| crystal | space group | system | theory | remark | result |
|---|---|---|---|---|---|
| F12Hf3K2O | No. 166 | - | ML-HSE | - | estimated band gap 8.5 eV |
| amorphous SiO2/HfO2 with an oxide layer of 75% B and 25% Ti | - | - | ML-r²SCAN | a learned potential made the glass; this method failed a lab check; the HfO2 is largely crystalline | threshold shift -0.10 V |
| Co2Mg2Y3 | No. 12 | - | ML-r²SCAN | - | shear modulus 25 GPa |
| AgS | R-3m | (01-15) surface | ML-r²SCAN | - | surface energy 0.2 J/m² |
| Sr4La3Ga3B2O17 | I4mm | - | ML-r²SCAN | - | static dielectric constant 26 |
| Al3Pd4Si | No. 146 | (2-1-13) slab | ML-r²SCAN | - | surface energy 1.5 J/m² |
| film of PbLu on a-HfSiO4 | - | - | ML-r²SCAN | a learned potential made the glass; this method failed a lab check | effective work function 3.7 eV |
| Hf2Ir3Mg2 | No. 166 | - | ML-r²SCAN | - | shear modulus 57 GPa |
| monolayer SnS2 contacted by Zn(0001) | - | - | ML-r²SCAN+rVV10 | - | unrelaxed work of separation 0.5 J/m² |
| Hf(10-11) deposited on MgO(100), coincidence cell 2 | - | - | ML-r²SCAN+rVV10 | this method failed a lab check | work of separation 1.2 J/m² |
| Bi2Sr9Te6 | No. 14 | - | ML-r²SCAN+rVV10 | - | formation energy -1.7 eV per atom |
| rhombohedrally stacked bilayer WSe2 | - | - | ML-r²SCAN+rVV10 | this method failed a lab check | work of separation 0.35 J/m² |
| KO12P4Y | No. 15 | - | ML-r²SCAN | - | bulk modulus 44 GPa |
| AuCu2Zr | No. 194 | (10-11) slab | ML-r²SCAN | - | surface energy 1.8 J/m² |
| InSn3Bi | P21/m | - | ML-r²SCAN+rVV10 | - | plasma frequency 5.4 eV |
| CaRhOF4 | P-4 | - | ML-r²SCAN | - | plasma frequency 0.6 eV |